Machine-learning estimates, not calculations

We ran estimated r2SCAN+rVV10 on TiSe(101̄0) (P6₃/mmc) on FeNi(001) (P4/mmm) and found that its W_sep is 2.8 J/m².

We ran estimated r2SCAN+rVV10 on CdS(0001)A (P6₃mc) on CaMg₂Sb₂(0001) (P3̄m1) and found that its W_sep is 0.81 J/m².

We ran estimated r2SCAN+rVV10 on Gd₃BiO₃(201̄) (C2/m) on PbI₂(0001) (P6₃mc) [4H polytype] and found that its W_sep is 0.81 J/m².

We ran estimated r2SCAN+rVV10 on Re(101̄0) (P6₃/mmc) on NbRu(110) (P4/mmm) and found that its W_sep is 5.37 J/m².

When NbSb₂(201̄) (C2/m) on Sr₃P₂O₈(011̄2) (R3̄m) is calculated with estimated r2SCAN+rVV10 (remark: this method failed a lab check: work of separation), the W_sep is 0.49 J/m².

When NbC(100) (Fm3̄m) on LiO(101̄2) (P6₃/mmc) is calculated with estimated r2SCAN+rVV10 (remark: this method failed a lab check: work of separation), the W_sep is 3.73 J/m².

When SrTl(110) (Pm3̄m) on InSe(0001) (P6₃/mmc) is calculated with estimated r2SCAN+rVV10 (remark: this method failed a lab check: work of separation), the W_sep is 0.65 J/m².

We ran estimated r2SCAN+rVV10 on ScRh₃(110) (Pm3̄m) on ZnP₂(001) (P4₃2₁2) (remark: this method failed a lab check: work of separation) and found that its W_sep is 2.91 J/m².

We ran estimated r2SCAN+rVV10 on Mo₂B(101) (I4/mcm) on Y₃Ge₄(001) (Cmcm) and found that its W_sep is 3.46 J/m².

When LiRhO₂(101̄4) (R3̄m) on BaZnOS(010) (Cmcm) is calculated with estimated r2SCAN+rVV10, the W_sep is 0.75 J/m².

We ran estimated r2SCAN+rVV10 on TaN(112̄0) (P6̄m2) on MgF₂(100) (P4₂/mnm) (remark: this method failed a lab check: work of separation) and found that its W_sep is 0.73 J/m².

We ran estimated r2SCAN+rVV10 on FeRh(110) (Pm3̄m) on As₂Se₃(010) (P2₁/c) (remark: this method failed a lab check: work of separation) and found that its W_sep is 1.92 J/m².

When R-3m Pt3Te4(0001) on Pnma IrSi(011) is calculated with estimated r2SCAN+rVV10, the W_sep is 1.13 J/m².

We ran estimated r2SCAN+rVV10 on Hf₅Ge₃(101̄1) (P6₃/mcm) on Zr₃AlN(001) (Cmcm) and found that its W_sep is 2.91 J/m².

We ran estimated r2SCAN+rVV10 on CuCl(111)A (F4̄3m) on Li₃P(0001) (P6₃/mmc) and found that its W_sep is 0.92 J/m².

We ran estimated r2SCAN+rVV10 on Ta₂C(0001) (P3̄m1) on Re(101̄1) (P6₃/mmc) and found that its W_sep is 6.43 J/m².

When TiC(100) (Fm3̄m) on HgCdTe₂(100) (P4̄m2) [zincblende (110)] is calculated with estimated r2SCAN+rVV10 (remark: this method failed a lab check: work of separation), the W_sep is 0.47 J/m².

We ran estimated r2SCAN+rVV10 on Dy(101̄1) (P6₃/mmc) on Ni₃C(011̄2) (R3̄c) and found that its W_sep is 3.93 J/m².

When Ti₃SiC₂(0001) (P6₃/mmc) on LaZn(100) (Pm3̄m) is calculated with estimated r2SCAN+rVV10, the W_sep is 3.13 J/m².

When V₃Sn(110) (Pm3̄n) on ZrO₂(110) (Pca2₁) is calculated with estimated r2SCAN+rVV10 (remark: this method failed a lab check: work of separation), the W_sep is 3.15 J/m².

We ran estimated r2SCAN+rVV10 on ThRh₃(100) (Pm3̄m) on TlBr(110) (Pm3̄m) (remark: this method failed a lab check: work of separation) and found that its W_sep is 1.67 J/m².

When Hf₃Te₂(001) (I4/mmm) on MoO₂(001) (P4₂/mnm) is calculated with estimated r2SCAN+rVV10, the W_sep is 0.65 J/m².

We ran estimated r2SCAN+rVV10 on Pnma NiSi(001) on I41/a BaAu2O4(100) (remark: this method failed a lab check: work of separation) and found that its W_sep is 3.55 J/m².

When Cu₂ZnGeSe₄(101) (I4̄2m) on SrCN₂(112̄0) (R3̄m) is calculated with estimated r2SCAN+rVV10, the W_sep is 1.23 J/m².